Values estimated by a neural network for known or invented materials (not first-principles results):

## Ba3Gd2O (space group Cmcm)
ML-r2SCAN+rVV10 results
elastic shear modulus: 9.3 GPa

## YTi2Rh2 (space group Immm)
ML-r2SCAN results
elastic shear modulus: 33.4 GPa

## CaYAuTe3 (space group C2/m)
ML-r2SCAN+rVV10 results
elastic shear modulus: 20.5 GPa

## Mg3Ta3Mn8Ga (space group P3m1)
ML-r2SCAN results
elastic shear modulus: 69 GPa

## SmPtSn (space group Pnma)
ML-r2SCAN results
elastic shear modulus: 44.9 GPa

## ordered Hg0.5Mg0.25Zn0.25Se (space group R-3c)
ML-r2SCAN+rVV10 results
elastic shear modulus: 15.3 GPa

## BaPdIn3 (space group I4mm)
ML-r2SCAN results
elastic shear modulus: 20.7 GPa

## TiV2GaC2 (space group P6_3/mmc)
ML-r2SCAN results
elastic shear modulus: 150 GPa